compound; space group; system; method; remark; result
CaMnAs2O7; P-1; -; ML-HSE06; -; electronic permittivity 3.1
PbI2 monolayer contacted by ZrSiS; -; -; ML-r2SCAN+rVV10 with HSE06 band edges; this method failed a lab check; electron barrier 0.6 eV
Al3W on top of amorphous HfO2; -; -; ML-r2SCAN; a learned potential made the glass; unrelaxed work of separation 1.9 J/m²
Zn3Ti on top of amorphous HfO2; -; -; ML-r2SCAN; a learned potential made the glass; unrelaxed work of separation 1.9 J/m²
Sr2InNbO6; P21/c; Ti on Nb's site; ML-r2SCAN with HSE06 band edges; further charges may be stable; transition level above valence band (0/-1) 1.1 eV
amorphous SiO2/HfO2 with an oxide layer of 75% Mg and 25% Al; -; -; ML-r2SCAN; "a learned potential made the glass; this method failed a lab check; the HfO2 is largely crystalline"; threshold shift -0.25 V
4H-SiC channel with an amorphous Sc0.6Al0.4O0.91N0.39 dielectric; -; -; ML-r2SCAN with hybrid band edges; "a learned potential made the glass; this method failed a lab check"; electron barrier 0.5 eV
Zr4SeS7(10-11) surface; P3m1; from the bulk band edges; ML-r2SCAN+rVV10; -; ionization potential 6.2 eV
amorphous Zr0.74Ba0.26O1.27N0.32; -; -; ML-r2SCAN+rVV10; a learned potential made the glass; Young's modulus 95 GPa
Si8H20BeAgO4; P21212; -; ML-r2SCAN+rVV10; -; hole mass 5 m_e
double-layer Th2AsS2; -; -; ML-r2SCAN+rVV10; this method failed a lab check; work of separation 0.31 J/m²
Cs12K7Pb2F23; Cc; -; ML-HSE06; -; estimated band gap 5.9 eV
Hf3Rh2Si3; Cmcm; -; ML-r2SCAN; -; plasma frequency 3.2 eV
Pm-3m NbRh3(100) on P42/mnm SnO2(100), fit 3; -; -; ML-r2SCAN+rVV10; this method failed a lab check; work of separation 3.1 J/m²
C24H28F10N2O6; P1; -; ML-HSE06; -; estimated band gap 5.6 eV
amorphous SiO2-Ta2O5-Al2O3 (molar ratio 87.6:7.9:4.5); -; -; ML-r2SCAN; a learned potential made the glass; estimated gap with tail states 4.0 eV
V4MoFe; P4/mmm; (111) surface; ML-r2SCAN; -; surface energy 2.9 J/m²
crystalline Pt3Zn on amorphous ZrO2; -; -; ML-r2SCAN; a learned potential made the glass; unrelaxed work of separation 1.3 J/m²
BCuHfS3; Cmcm; -; ML-r2SCAN; without LO-TO splitting; top optical phonon 807 cm⁻¹
GaSnF7; P-1; -; ML-PBEsol+U; -; electronic permittivity 2.3
Rb6Si3Ag4Te5S8(001) surface; P-1; from the bulk band edges; ML-HSE06; -; ionization potential 4.5 eV
amorphous Ni76B16P8; -; -; ML-r2SCAN; "a learned potential made the glass; the modulus is about 15% above a fully relaxed glass's"; Young's modulus 128 GPa
CaNi12(114) surface; I4/mmm; -; ML-r2SCAN; -; surface energy 1.9 J/m²
BaGa2Si2O8; C2/c; -; ML-r2SCAN; -; bulk modulus 71 GPa